Rough figures, taken from calculations and perturbed at random

When the nearest-neighbour configuration of a single Zr atom replacing Hf and F on the O sublattice in monoclinic HfO2 (P21/c) is calculated with approximate HSE06, the binding energy in the neutral charge state is 0.51 eV.